Within ML-r2SCAN with HSE06 band edges, GaN(0001) covered by Nb3Ga (remark: this method failed a lab check) is found to have an electron barrier of 0.68 eV. Within ML-r2SCAN with HSE06 band edges, F-terminated diamond(111) covered by VZn3 (remark: this method failed a lab check) is found to have an electron barrier of 0.71 eV. Ge(111) covered by Be4B was studied in ML-r2SCAN with HSE06 band edges (remark: this method failed a lab check), where its electron barrier equals 0.54 eV. Si(001) covered by Ni2B, with interfacial In was studied in ML-r2SCAN with HSE06 band edges (remark: this method failed a lab check), where its electron barrier equals 0.56 eV. InGaAs2(001) covered by Pd3B was studied in ML-r2SCAN with HSE06 band edges (remark: this method failed a lab check), where its electron barrier equals 0.05 eV. Within ML-r2SCAN with HSE06 band edges, Pd3P on AlN(0001) (remark: this method failed a lab check) is found to have an electron barrier of 2.67 eV. Within ML-r2SCAN with HSE06 band edges, GaN(0001) covered by Nb3Sn (remark: this method failed a lab check) is found to have an electron barrier of 0.68 eV. AlGaN2(000-1) covered by Ti3Pt was studied in ML-r2SCAN with HSE06 band edges (remark: this method failed a lab check), where its electron barrier equals 1.53 eV. 6H-SiC(000-1) covered by MoAl5 was studied in ML-r2SCAN with HSE06 band edges (remark: this method failed a lab check), where its electron barrier equals 2.10 eV. Within ML-r2SCAN with HSE06 band edges, Ta2B on Si(001), with segregated Sn (remark: this method failed a lab check) is found to have an electron barrier of 0.38 eV. Ge(110) covered by BeAu was studied in ML-r2SCAN with HSE06 band edges (remark: this method failed a lab check), where its electron barrier equals 0.66 eV. Within ML-r2SCAN with HSE06 band edges, NiAs on O-terminated diamond(001) (remark: this method failed a lab check) is found to have an electron barrier of 2.88 eV.